Estimated by a model fitted to DFT

crystal & symmetry & case & functional & result \\
\hline
SnO & - & Si_O-V_O pair in charge state +2, tetragonal & estimated r2SCAN & kinetic barrier to long-range diffusion 1.72 eV \\
zinc-blende AlAs & - & interstitially diffusing Sn in charge state +2 & surrogate r2SCAN & migration barrier 1.43 eV \\
TiO2 & P42/mnm & Cu migration by the interstitial mechanism, rutile, charge +3 & ML-r2SCAN & migration energy 0.44 eV \\
hcp Co & - & B_Co–V_Co pair & ML-r2SCAN & kinetic barrier to long-range diffusion 0.76 eV \\